Within ML-r2SCAN+rVV10 with HSE06 band edges, Cmcm YSi(111) on P42/mnm SnO2(101) (remark: this method failed a lab check) is found to have an electron barrier of -0.36 eV.

a Cr6VO12(01-12) slab (R-3c, #167) was studied in ML-r2SCAN meta-GGA, where its ionization energy equals 5.39 eV.

Within ML-r2SCAN meta-GGA, Y2CoRu2 (Cmce, #64) is found to have a phonon-limited resistivity at 300 K of 57 μΩ cm.

Within ML-r2SCAN with HSE06 band edges, an arsenic-site vacancy (V_As) in MoSi8As7S8 (P1, #1) (Δμ at the growth limit of lowest defect ΔH_f) (remark: further charges may be stable) is found to have a formation energy with Fermi level in mid gap of 1.80 eV.

tetragonal W5Si3(101) on top of orthorhombic MgB7(011) was studied in ML-r2SCAN+rVV10 (remark: this method failed a lab check), where its work of separation equals 3.71 J/m².

O vacancy in Pb5Tc2O12 (C2/c) was studied in ML-r2SCAN with HSE06 band edges (remark: further charges may be stable), where its transition level above valence band (+1/0) equals 2.18 eV.

MgRhPdSb2 (P4/nmm, #129) was studied in ML-r2SCAN meta-GGA, where its bulk modulus equals 104 GPa.

The (131) surface of Sc2Se2S (C2/m) (from the bulk band edges) was studied in ML-HSE06 hybrid DFT, where its ionization energy equals 5.74 eV.

Within ML-r2SCAN+rVV10, cubic MgAl2O4(111) on top of rhombohedral NaHoS2(10-14) (remark: this method failed a lab check) is found to have a work of separation of 1.71 J/m².

a film of hexagonal NiSb(10-10) on scheelite CaWO4(001) was studied in ML-r2SCAN+rVV10 with HSE06 band edges (remark: this method failed a lab check), where its electron barrier equals 1.79 eV.

Within ML-r2SCAN meta-GGA, TeO2F2 (P2_1/c, #14) is found to have a static permittivity of 7.4.

Within ML-r2SCAN meta-GGA, CaCoGa2In4 (P4/mmm) is found to have a phonon-limited resistivity at 300 K of 19.5 μΩ cm.

TlAg7Cr8Hf8S32 (Fmm2, #42) was studied in ML-r2SCAN meta-GGA, where its shear modulus equals 26.3 GPa.

Within ML-r2SCAN+rVV10, amorphous Sn85Mg15 oxynitride with 33% N (remark: a learned potential made the glass) is found to have a Young's modulus of 120 GPa.

glassy Ge14Sb25Se41S20 was studied in ML-r2SCAN+rVV10 (remark: a learned potential made the glass), where its density equals 4.43 g/cm³.

Sr2Ni3PdGa4 (P-4m2) was studied in ML-r2SCAN meta-GGA, where its energy of formation equals -0.47 eV/atom.

silver containing dissolved tin at 450 kelvin was studied in ML-r2SCAN meta-GGA, where its free energy of segregation to grain boundaries equals -0.16 eV.

A neutral aluminum-site vacancy (V_Al) in Nb10AlGa9Co (R-3m, #166) (in the aluminum-rich limit) was studied in ML-r2SCAN meta-GGA, where its defect formation energy equals 2.27 eV.

Within ML-r2SCAN, quasi-harmonic to first order, Hf2Cu3 (I4/mmm, #139) is found to have a mean linear thermal expansion at 300 K by r2SCAN of 10.2 10⁻⁶/K.

cubic ThN(111) on top of tetragonal Cu2HgSiTe4(103) was studied in ML-r2SCAN+rVV10 (remark: this method failed a lab check), where its work of separation equals 2.46 J/m².

Within ML-r2SCAN with HSE06's shift, glassy Sr0.84Ge0.14B0.02O0.494N0.438 (remark: a learned potential made the glass; this method failed a lab check) is found to have an estimated Tauc gap of 2.44 eV.

Within ML-r2SCAN+rVV10, NiCl2(H2O)2 (2L) (remark: this method failed a lab check) is found to have a work of separation of 0.457 J/m².

Within ML-r2SCAN+rVV10, La2SbO5 (Pnma, #62) is found to have a bulk modulus of 110 GPa.

A neutral iron-site vacancy (V_Fe) in Fe5Sn2Ir9 (P-3m1, #164) (in the iron-rich limit) was studied in ML-r2SCAN meta-GGA, where its defect formation energy equals 1.09 eV.